Estimates, from a fitted model

Columns: ML-estimated second-order elastic constant C44 [GPa]; ML-estimated thermal conductivity [W/(m K)]; ML-estimated formation energy [eV per atom]; ML-estimated characteristic Debye temperature [K]
Fe0.3Mn0.7 120 10.9 -0.05 430
Cd<sub>17</sub>Lu<sub>2</sub> 29.6 36.1 -0.16 208
Lu0.95Sc0.05BO3 67 7.0 -3.4 479
Rb3CeNi3Br3Cl9 7.8 0.73 -1.7 175
Al<sub>20</sub>Mn<sub>2</sub>Zr 58 18.8 -0.18 503
Mo<sub>3</sub>Sb<sub>6.1</sub>Te<sub>0.9</sub> 71 3.66 -0.15 281
PbMg<sub>0.19</sub>Nb<sub>0.81</sub>O<sub>3</sub> 56 1.22 -2.3 322
Bi<sub>7</sub>Mo<sub>3</sub> 22.7 2.85 0.13 158
AgS<sub>2</sub>Sc 16.5 1.37 -1.4 264
HoHf3BO9 76 2.23 -3.6 456
Mo5MgB2 (I4/mcm) 135 27.5 -0.27 484
AlO<sub>11</sub>P<sub>3</sub>Pd<sub>2</sub> 31.4 5.5 -2.2 401
Cu<sub>3</sub>MoO<sub>6</sub> 37.8 2.29 -1.3 363
FI<sub>3</sub>O<sub>12</sub>Sr<sub>5</sub> 25.8 1.02 -2.1 284
Pt<sub>0.91</sub>Fe<sub>0.09</sub> 97 32.6 -0.07 250
Ga<sub>2</sub>GeLu<sub>3</sub>Pt<sub>3</sub> 66 13.6 -1.1 233